Estimates for ideal, clean interfaces

Formula  Functional  Remark  Work of separation [J/m²]
TiSe (10-10) (P6_3/mmc)/Mo5Ge3 (110) (I4/mcm) junction  ML-predicted r²SCAN+rVV10  -  2.3
NaErS2 (0001) (R-3m)/SrMg2As2 (0001) (P-3m1) junction  ML-predicted r²SCAN+rVV10  -  0.6
Fm-3m HoN(100) on I41/a BaMoO4(001)  ML-predicted r²SCAN+rVV10  -  0.8
P63/mmc Lu(0001) on Fm-3m LaTe(100)  ML-predicted r²SCAN+rVV10  -  1.5
Co (111) (Fm-3m)/MgTiO3 (0001) (R-3) junction  ML-predicted r²SCAN+rVV10  this method failed a lab check: work of separation  0.8
P42/mnm TiO2(110) on I-42m Ag2ZnSnS4(103)  ML-predicted r²SCAN+rVV10  -  0.4
MnAs (10-10) (P6_3/mmc)/CrO2 (110) (P4_2/mnm) junction  ML-predicted r²SCAN+rVV10  -  1.2
Fm-3m HoS(100) on Fm-3m CaS(100)  ML-predicted r²SCAN+rVV10  this method failed a lab check: work of separation  1.4
Pm-3m TmMg(110) on R-3m LiRhO2(0001)  ML-predicted r²SCAN+rVV10  this method failed a lab check: work of separation  2.5
Im-3m K(100) on P63/mmc Os(0001)  ML-predicted r²SCAN+rVV10  -  1.2
WSi2 (110) (I4/mmm)/SrPd5 (10-10) (P6/mmm) junction  ML-predicted r²SCAN+rVV10  -  3.7
PdCoO2 (01-12) (R-3m)/Na (111) (Im-3m) junction  ML-predicted r²SCAN+rVV10  -  1.6